Task: estimate the ML model of the study of a defect (r²SCAN, against HSE06's band edges) result for the hydrogen interstitial in MgCa2O3 in P-3m1, #164 (remark: further charges may be stable).
Answer: defect formation energy E_f (EF at midgap, most favorable chemical potentials) 1.54 eV

Q: What does ML-r²SCAN with HSE06 band edges give for the indium interstitial in alpha-lithium oxide (in the growth limit that most favours this defect) (remark: further charges may be stable)?
A: The ΔHf (EF = E_VBM + Eg/2) is 6.54 eV.

Q: What does ML-r²SCAN+rVV10 with HSE06 band edges give for a phosphorus substitutional on sulfur in ordered Mg0.25Hg0.75S in P-43m, #215 (in the growth limit that most favours this defect) (remark: further charges may be stable)?
A: The ΔHf (EF = E_VBM + Eg/2) is 1.59 eV.

Task: estimate the ML-r²SCAN+rVV10 with HSE06 band edges result for Sm on Ag's site in AgIn2PSe2 in I-4m2 (in the growth that favours it most) (remark: further charges may be stable).
Answer: ΔHf (EF = E_VBM + Eg/2) 1.34 eV

Task: estimate the ML-r²SCAN+rVV10 with HSE06 band edges result for a sulfur vacancy defect in Al2Se2S in I4_1md, #109 (in the growth limit that most favours this defect) (remark: further charges may be stable).
Answer: ΔHf (EF = E_VBM + Eg/2) 1.75 eV

Q: What does ML-r²SCAN+rVV10 with HSE06 band edges give for a scandium vacancy defect in NiCoTiScAs2 in R3m, #160 (in the growth limit that most favours this defect) (remark: further charges may be stable)?
A: The ΔHf (EF = E_VBM + Eg/2) is 1.41 eV.

Q: What does ML-r²SCAN with HSE06 band edges give for N on O's site in CuRhO2 in R-3m (in the growth that favours it most) (remark: further charges may be stable)?
A: The ΔHf (EF = E_VBM + Eg/2) is 1.98 eV.

Task: estimate the ML-r²SCAN with HSE06 band edges result for a carbon substitutional on oxygen in Nb7LaO12 in P2_1/c, #14 (in the growth limit that most favours this defect) (remark: further charges may be stable).
Answer: ΔHf (EF = E_VBM + Eg/2) 2.08 eV

Q: What does ML-r²SCAN with HSE06 band edges give for Mg on Cu's site in Cu3NbSe2S2 in Cmm2 (in the growth that favours it most) (remark: further charges may be stable)?
A: The ΔHf (EF = E_VBM + Eg/2) is 1.71 eV.

Task: estimate the ML-r²SCAN with HSE06 band edges result for a fluorine substitutional on sulfur in Ga3LaCaS7 in P2_1, #4 (in the growth limit that most favours this defect) (remark: further charges may be stable).
Answer: ΔHf (EF = E_VBM + Eg/2) 0.93 eV

Q: What does ML-r²SCAN+rVV10 with HSE06 band edges give for a hydrogen substitutional on tellurium in Sb2Te2Se in R-3m, #166 (in the growth limit that most favours this defect) (remark: further charges may be stable)?
A: The ΔHf (EF = E_VBM + Eg/2) is 1.70 eV.

Q: What does ML-r²SCAN+rVV10 with HSE06 band edges give for Zr on La's site in La4N2Te3 in C2/c (in the growth that favours it most) (remark: further charges may be stable)?
A: The ΔHf (EF = E_VBM + Eg/2) is 0.58 eV.

Task: estimate the ML model of the study of a defect (r²SCAN, against HSE06's band edges) result for a scandium substitutional on titanium in zinc titanium nitride (ZnTiN2) in Pna2_1, #33 (remark: further charges may be stable).
Answer: defect formation energy E_f (EF at midgap, most favorable chemical potentials) 1.23 eV

Task: estimate the ML-r²SCAN with HSE06 band edges result for a phosphorus substitutional on silicon in ZnBa2Si2O7 in C2/c, #15 (in the growth limit that most favours this defect) (remark: further charges may be stable).
Answer: ΔHf (EF = E_VBM + Eg/2) -0.01 eV

Q: What does ML-r²SCAN with HSE06 band edges give for the oxygen self-interstitial in Ta3LaO9 in Pnma, #62 (in the growth limit that most favours this defect) (remark: further charges may be stable)?
A: The ΔHf (EF = E_VBM + Eg/2) is 1.87 eV.

Task: estimate the ML-r²SCAN with HSE06 band edges result for a tellurium substitutional on carbon in C7H7BrOS in P2_12_12_1, #19 (in the growth limit that most favours this defect) (remark: further charges may be stable).
Answer: ΔHf (EF = E_VBM + Eg/2) 1.86 eV

Q: What does an ML model of the study of a defect (r²SCAN+rVV10, against HSE06's band edges, with one trapped carrier's self-interaction removed) give for a selenium substitutional on chlorine in HfMgI3Cl3 in R3, #146 (remark: further charges may be stable)?
A: The defect formation energy E_f (EF at midgap, most favorable chemical potentials) is 0.87 eV.

Q: What does ML-r²SCAN+rVV10 with HSE06 band edges give for the yttrium interstitial in SnMgCu2Te4 in I-42m, #121 (in the growth limit that most favours this defect) (remark: further charges may be stable)?
A: The ΔHf (EF = E_VBM + Eg/2) is 2.72 eV.

Task: estimate the ML model of the study of a defect (r²SCAN+rVV10, against HSE06's band edges) result for a selenium substitutional on iodine in beta-copper(I) iodide in P-3m1, #164 (remark: further charges may be stable).
Answer: defect formation energy E_f (EF at midgap, most favorable chemical potentials) 0.26 eV

Task: estimate the ML-r²SCAN with HSE06 band edges result for an oxygen vacancy defect in Mg3O2S in Immm, #71 (in the growth limit that most favours this defect) (remark: further charges may be stable).
Answer: ΔHf (EF = E_VBM + Eg/2) 0.77 eV

Task: estimate the ML-r²SCAN+rVV10 with HSE06 band edges result for a scandium substitutional on polonium in Po2O3Br2 in P-1, #2 (in the growth limit that most favours this defect) (remark: further charges may be stable).
Answer: ΔHf (EF = E_VBM + Eg/2) 1.20 eV

Task: estimate the ML-r²SCAN with HSE06 band edges result for a germanium-on-carbon antisite defect in germanium carbide (GeC) in F-43m, #216 (in the growth limit that most favours this defect) (remark: further charges may be stable).
Answer: ΔHf (EF = E_VBM + Eg/2) 3.57 eV

Task: estimate the ML model of the study of a defect (r²SCAN, against HSE06's band edges) result for an oxygen substitutional on phosphorus in Mg2KPTe in C2/m, #12 (remark: further charges may be stable).
Answer: defect formation energy E_f (EF at midgap, most favorable chemical potentials) 1.39 eV

Q: What does an ML model of the study of a defect (r²SCAN, against HSE06's band edges) give for Rh on Ge's site in MgGeAs2 in I-42d (remark: further charges may be stable)?
A: The defect formation energy E_f (EF at midgap, most favorable chemical potentials) is 2.76 eV.